Estimates, from a fitted model

For each compound: ML-estimated a-axis lattice constant [Å]; ML-estimated formation enthalpy [eV/atom]
ZnCr0.12Fe1.88O4 (Fd-3m) | 8.62 -1.8
PrNi1.3Si0.7 (#141) | 5.262 -0.66
B2HfTi3 (#191) | 4.401 -0.60
Eu2Ti2S2O5 (#139) | 3.887 -3.0
AlAs0.4Sb0.6 (#216) | 5.752 -0.38
SrC2P2O (#123) | 7.21 -0.73
Cr3Eu2Si4 (#92) | 5.904 -0.51
PRhO4 (#136) | 5.518 -1.8
RhRb2C2 (#164) | 5.398 0.02
HgNd2O4 (#82) | 6.104 -2.8
Lu0.95Bi0.05SnO4 (#141) | 7.78 -2.7
aluminum perrhenate (#176) | 6.92 -1.9
BeSi5Co (P4/mmm) | 5.150 -0.18
KMn(TeO3)F (P-6c2) | 6.49 -2.0
CsY3F10 (P63mc) | 7.72 -4.3
Cu3Co4YS12 (#201) | 9.19 -0.66